Estimated by a model fitted to DFT

ML-HSE06 gives a nearest-neighbor pair of a Mo_Hf substitution and a calcium atom occupying a hafnium site in baddeleyite-type HfO2 (remark: shallow levels aren't counted) a 0/-1 level below the conduction band minimum of 2.6 eV.